Surrogate-model predictions for possibly hypothetical materials (not simulated directly).

We ran ML-r2SCAN+rVV10 on Pm-3m ZrRh3(100) on I4/mmm Ba2ZrO4(001) (remark: this method failed a lab check) and found that its work of interfacial separation is 1.5 J m-2. When I41/amd Mo2N(001) on Pa-3 PdAs2(111) is calculated with ML-r2SCAN+rVV10 (remark: this method failed a lab check), the work of interfacial separation is 2.7 J m-2. We ran ML-r2SCAN+rVV10 on a Cu₂HgGeS₄(110) (I-42m)/Si₃Ge(210) (P-4m2) [diamond structure (310)] junction (remark: this method failed a lab check) and found that its work of interfacial separation is 1.6 J m-2. We ran ML-r2SCAN+rVV10 on I41/amd ZrSiO4(110) on P42/mnm TiO2(101), fit 2 (remark: this method failed a lab check) and found that its work of interfacial separation is 2.0 J m-2. When a Hf(0001) (P6₃/mmc)/GaN(0001)A (P6₃mc) junction is calculated with ML-r2SCAN+rVV10 (remark: this method failed a lab check), the work of interfacial separation is 4.8 J m-2. When a SrSe(100) (Fm-3m)/AlP(110) (F-43m) junction is calculated with ML-r2SCAN+rVV10 (remark: this method failed a lab check), the work of interfacial separation is 0.4 J m-2. When C2/m Ga2O3(100) on Pmc21 AlGaN2(100) [wurtzite (11-20)] is calculated with ML-r2SCAN+rVV10 (remark: this method failed a lab check), the work of interfacial separation is 2.5 J m-2. We ran ML-r2SCAN+rVV10 on a NbN(10-11) (P-6m2)/Sm₂O₂S(01-11) (P-3m1) junction (remark: this method failed a lab check) and found that its work of interfacial separation is 2.0 J m-2.